* AlMnBO5 in P-1: ML-r²SCAN+U estimated energy gap 1.78 eV
* SrPdSe2O6 in R-3: ML-DFT-r2SCAN estimated energy gap 1.80 eV
* Hf2TlRb3O6 in Ama2: ML-DFT-r2SCAN estimated energy gap 3.44 eV
* Bi2Ag3Te2 in C2/m: ML-r²SCAN+rVV10 estimated energy gap 0.00 eV
* ZnCoHf in R32: ML-DFT-r2SCAN estimated energy gap 0.00 eV
* Rh4Ni3V2 in C2/m: ML-DFT-r2SCAN estimated energy gap 0.00 eV
* ZrMnRa2O6 in R-3m: ML-r²SCAN+U estimated energy gap 2.52 eV
* BiIr3Ba2Ge4 in P-4m2: ML-DFT-r2SCAN estimated energy gap 0.00 eV
* InScY14 in P4/mmm: ML-DFT-r2SCAN estimated energy gap 0.00 eV
* Ga2AgLa8 in C2/m: ML-DFT-r2SCAN estimated energy gap 0.00 eV
* MgRhIr2O8 in Immm: ML-DFT-r2SCAN estimated energy gap 0.00 eV
* La4In2O in P-3: ML-DFT-r2SCAN estimated energy gap 0.00 eV